These calculated values have been blurred a little, so none is exact.

The short answer is that the approximate r²SCAN monovacancy formation energy for the platinum–vacancy pair moving on the copper sublattice in Cu is 1.01 eV.
For reference, the approximate r²SCAN E_rel (lowest found at r = 4.36 Å, q = +4, zero at the nearest pair) for the P_C–F_C pair in 4H-SiC (remark: F_C–P_C(+4) may not be converged) is about -0.30 eV.
With exchange and correlation described by approximate HSE06, the E_seg (relative to bulk InP) for iron sitting on gallium or indium sites where the In0.5Ga0.5As layer meets the underlying InP(001) (1.43×10¹⁴ cm⁻²) is about -0.08 eV.
Checked the approximate r2SCAN+rVV10 with HSE06 band edges band offset CBM(film) − CBM(substrate) for SiC(110) (F-43m) on top of BaAgSb(11-20) and got about 0.03 eV.
